Estimates for ideal, clean interfaces

[estimated r2SCAN+rVV10] MoO2(001) [P4_2/mnm] deposited on MgPd(100) [Pm-3m]: work of separation = 2.15 J/m²
[estimated r2SCAN+rVV10] Co2AlSi2(01-11) [P-3m1] deposited on Bi2TeO5(100) [Aem2] (remark: this method failed a lab check: work of separation): work of separation = 0.87 J/m²
[estimated r2SCAN+rVV10] Ta2C(0001) [P-3m1] deposited on Ho(0001) [P6_3/mmc]: work of separation = 3.57 J/m²
[estimated r2SCAN+rVV10] AlNbO4(001) [C2/m] deposited on ZrSe3(101) [P2_1/m]: work of separation = 0.29 J/m²
[estimated r2SCAN+rVV10] ErMg(100) [Pm-3m] deposited on Hf2Si(211) [I4/mcm]: work of separation = 2.66 J/m²
[estimated r2SCAN+rVV10] AuSn4(010) [Ccce] deposited on Na2HgO2(001) [I4/mmm] (remark: this method failed a lab check: work of separation): work of separation = 0.51 J/m²
[estimated r2SCAN+rVV10] P42/mnm IrO2(100) on P4/nmm PbClF(001) (remark: this method failed a lab check: work of separation): work of separation = 0.66 J/m²
[estimated r2SCAN+rVV10] Zr(0001) coating on Ni2Si(101) (Co2Si type) (remark: this method has passed no lab check, and failed one on pairs that react): work of separation = 4.35 J/m²
[estimated r2SCAN+rVV10] Pm-3m HfRu(100) on I4/mmm OsAl2(001) (remark: this method failed a lab check: work of separation): work of separation = 6.17 J/m²
[estimated r2SCAN+rVV10] Pnma NiSi(001) on Pm-3m LuMg(110): work of separation = 3.13 J/m²
[estimated r2SCAN+rVV10] YP(100) [Fm-3m] deposited on NiAl(110) [Pm-3m]: work of separation = 1.52 J/m²
[estimated r2SCAN+rVV10] Mo3Te4(10-11) [R-3] deposited on CuSe2(010) [Pnnm]: work of separation = 0.43 J/m²
[estimated r2SCAN+rVV10] Pm-3n Mo3Si(110) on Fm-3m KI(110) (remark: this method failed a lab check: work of separation): work of separation = 0.95 J/m²
[estimated r2SCAN+rVV10] P6/mmm HfB2(10-11) on Pm-3m TbHg(111): work of separation = 2.86 J/m²
[estimated r2SCAN+rVV10] SnSe(100) [Pnma] deposited on RbHoSe2(10-14) [R-3m]: work of separation = 0.5 J/m²
[estimated r2SCAN+rVV10] BaPd(010) [Cmcm] deposited on CuAu3(100) [Pm-3m]: work of separation = 1.94 J/m²
[estimated r2SCAN+rVV10] Pt2Si(100) [I4/mmm] deposited on CsF(100) [Fm-3m] (remark: this method failed a lab check: work of separation): work of separation = 0.42 J/m²
[estimated r2SCAN+rVV10] Ta4AlC3(0001) [P6_3/mmc] deposited on BaAu2P4(001) [Fddd] (remark: this method failed a lab check: work of separation): work of separation = 3.43 J/m²
[estimated r2SCAN+rVV10] P42/n Nb3Si(100) on Pm-3m YbHg(100): work of separation = 2.47 J/m²
[estimated r2SCAN+rVV10] Mg(0001) on V-ended V2AlC(0001) (211 MAX structure) (remark: this method has passed no lab check, and failed one on pairs that react): work of separation = 2.74 J/m²
[estimated r2SCAN+rVV10] MnTe(0001) [P6_3/mmc] deposited on InP(110) [F-43m]: work of separation = 0.42 J/m²
[estimated r2SCAN+rVV10] PrPt2(110) [Fd-3m] deposited on Ho2O3(110) [Ia-3] (remark: this method failed a lab check: work of separation): work of separation = 1.95 J/m²
[estimated r2SCAN+rVV10] YPo(100) [Fm-3m] deposited on SiO2(001) [I-42d] (remark: this method failed a lab check: work of separation): work of separation = 1.67 J/m²
[estimated r2SCAN+rVV10] Au(001) coating on HfSi(210) (FeB type) (remark: this method has passed no lab check, and failed one on pairs that react): work of separation = 2.75 J/m²
[estimated r2SCAN+rVV10] Al(110) [Fm-3m] deposited on Cr3Si(100) [Pm-3n]: work of separation = 3.5 J/m²
[estimated r2SCAN+rVV10] ScPt(110) [Pm-3m] deposited on K2PdCl6(110) [Fm-3m] (remark: this method failed a lab check: work of separation): work of separation = 2 J/m²
[estimated r2SCAN+rVV10] P63/mmc Zr(0001) on Pm-3m HfIr3(111): work of separation = 5.28 J/m²
[estimated r2SCAN+rVV10] P4/mbm Nb3B2(110) on P-6m2 WN(0001): work of separation = 6.25 J/m²
[estimated r2SCAN+rVV10] Nb(111) [Im-3m] deposited on SrHg(111) [Pm-3m]: work of separation = 2.11 J/m²
[estimated r2SCAN+rVV10] KBr(100) [Fm-3m] deposited on K2Se3(110) [Cmc2_1]: work of separation = 0.19 J/m²
[estimated r2SCAN+rVV10] HfN(100) [Fm-3m] deposited on AuSn(10-10) [P6_3/mmc]: work of separation = 1.49 J/m²
[estimated r2SCAN+rVV10] InAs(111)A [F-43m] deposited on Na2Se(111) [Fm-3m]: work of separation = 0.38 J/m²